Estimates for ideal, clean interfaces

Crystal, Theory, Remark, W_sep [J/m²]
CsF(100) grown on Gd₃BiO₃(100), ML-predicted r2SCAN+rVV10, -, 0.76
cubic C(110) grown on RbHoS₂(101̄4), ML-predicted r2SCAN+rVV10, -, 0.7
W(110) on TiSi2(010) (C54 structure), ML-predicted r2SCAN+rVV10, "this method has passed no lab check, and failed one on pairs that react", 4.41
LaSeF(101̄4) grown on SrF₂(110), ML-predicted r2SCAN+rVV10, -, 0.86
BaBiO₃(111) grown on CuGaSe₂(101), ML-predicted r2SCAN+rVV10, -, 1.1
I4/mmm Pt2Si(112) on Pm-3m Pd3Sn(100), ML-predicted r2SCAN+rVV10, -, 3.33
ThIr₅(0001) grown on MoO₃(100), ML-predicted r2SCAN+rVV10, this method failed a lab check: work of separation, 1.68
Cmcm ScSi(111) on R-3m Sr3P2O8(01-15), ML-predicted r2SCAN+rVV10, this method failed a lab check: work of separation, 1.23